Task: estimate the ML-HSE06 hybrid DFT result for the (011) surface of Na3SiS3 [P21/c] (from the bulk band edges).
Answer: ionisation energy 4.89 eV

Q: What does ML-r2SCAN meta-GGA give for the (001) surface of Ba2V2O7(O2) [C2/c, #15] (from the bulk band edges)?
A: The ionisation energy is 6.47 eV.

Q: What does ML-HSE06 hybrid DFT give for MgTi2O5(103) surface [P-1, #2] (from the bulk band edges)?
A: The ionisation energy is 8.33 eV.

Task: estimate the ML-HSE06 hybrid DFT result for the (0001) surface of CsHf2N3 [P-3m1] (from the bulk band edges).
Answer: ionisation energy 1.72 eV

Q: What does ML-r2SCAN+U give for CuPO4·H2O(010) surface [C2/c, #15] (from the bulk band edges)?
A: The ionisation energy is 7.87 eV.

Task: estimate the ML-HSE06 hybrid DFT result for CdCo2Te4(111) surface [Fd-3m, #227] (from the bulk band edges).
Answer: ionisation energy 4.72 eV

Q: What does ML-r2SCAN meta-GGA give for the (100) surface of hydrohalite (NaCl·2H2O) (from the bulk band edges)?
A: The ionisation energy is 6.98 eV.

Q: What does ML-HSE06 hybrid DFT give for Rb(C2HO4)(C2H2O4)·2H2O(-111) surface [P-1, #2] (from the bulk band edges)?
A: The ionisation energy is 7.61 eV.

Task: estimate the ML-HSE06 hybrid DFT result for SrTiO3(010) surface [Amm2, #38] (from the bulk band edges).
Answer: ionisation energy 7.10 eV

Task: estimate the ML-HSE06 hybrid DFT result for the (20-21) surface of LiAgC2 [P-6m2] (from the bulk band edges).
Answer: ionisation energy 5.85 eV

Task: estimate the ML-HSE06 hybrid DFT result for Na3CrO4(20-1) surface [P21, #4] (from the bulk band edges).
Answer: ionisation energy 4.22 eV

Q: What does ML-r2SCAN+rVV10 give for CuInSiSe4(100) surface [I-4, #82] (from the bulk band edges)?
A: The ionisation energy is 6.03 eV.

Q: What does ML-r2SCAN+rVV10 give for ZnTe(10-10) surface [P63mc, #186] (from the bulk band edges)?
A: The ionisation energy is 5.36 eV.

Q: What does ML-r2SCAN meta-GGA give for Al2SiO5(110) surface [P42/mnm, #136] (from the bulk band edges)?
A: The ionisation energy is 8.89 eV.

Task: estimate the ML-r2SCAN+rVV10 result for LaYS3(203) surface [Pnma, #62] (from the bulk band edges).
Answer: ionisation energy 5.77 eV

Task: estimate the ML-r2SCAN meta-GGA result for HfZr2Au4Sn4(001) surface [I-42m, #121] (from the bulk band edges).
Answer: ionisation energy 4.55 eV

Task: estimate the ML-r2SCAN+rVV10 result for LuZnInTe3S(013) surface [C2/m, #12] (from the bulk band edges).
Answer: ionisation energy 5.57 eV

Q: What does ML-r2SCAN meta-GGA give for Ni3(PO4)2(001) surface [P-1, #2] (from the bulk band edges)?
A: The ionisation energy is 6.66 eV.

Task: estimate the ML-r2SCAN+rVV10 result for CsAg3Se2(001) surface [C2/m, #12] (from the bulk band edges).
Answer: ionisation energy 2.39 eV

Task: estimate the ML-r2SCAN meta-GGA result for the (10-2) surface of CaZrSnO5 [P-1] (from the bulk band edges).
Answer: ionisation energy 7.11 eV

Task: estimate the ML-HSE06 hybrid DFT result for PdN2O2(12-32) surface [R-3m, #166] (from the bulk band edges).
Answer: ionisation energy 7.56 eV

Task: estimate the ML-HSE06 hybrid DFT result for Rb3TiO(CO3)(O2)2(010) surface [Cm, #8] (from the bulk band edges).
Answer: ionisation energy 5.31 eV

Task: estimate the ML-r2SCAN meta-GGA result for the (100) surface of PtSe2 [Pnnm] (from the bulk band edges).
Answer: ionisation energy 5.46 eV

Q: What does ML-HSE06 hybrid DFT give for Ca2Pd2SeS4(10-1) surface [P21/m, #11] (from the bulk band edges)?
A: The ionisation energy is 5.36 eV.

Task: estimate the ML-r2SCAN+rVV10 result for the (101) surface of AlGaSi2S2 [C2/c] (from the bulk band edges).
Answer: ionisation energy 5.26 eV

Q: What does ML-r2SCAN meta-GGA give for KMn3FeO8(010) surface [Cm, #8] (from the bulk band edges)?
A: The ionisation energy is 6.08 eV.

Task: estimate the ML-HSE06 hybrid DFT result for the (310) surface of GeO2 [I4/m] (from the bulk band edges).
Answer: ionisation energy 9.70 eV

Task: estimate the ML-r2SCAN meta-GGA result for GdAl23ZrSi5O48(111) surface [P1, #1] (from the bulk band edges).
Answer: ionisation energy 7.21 eV

Q: What does ML-r2SCAN meta-GGA give for Al2BiSb(010) surface [Pna21, #33] (from the bulk band edges)?
A: The ionisation energy is 4.79 eV.

Q: What does ML-r2SCAN meta-GGA give for the (110) surface of Ga2SiSe5 [C2221] (from the bulk band edges)?
A: The ionisation energy is 6.00 eV.

Q: What does ML-r2SCAN+U give for MnSn3O5(132) surface [Cmcm, #63] (from the bulk band edges)?
A: The ionisation energy is 4.86 eV.

Task: estimate the ML-r2SCAN meta-GGA result for Ag2MgSiS4(100) surface [P21/c, #14] (from the bulk band edges).
Answer: ionisation energy 6.16 eV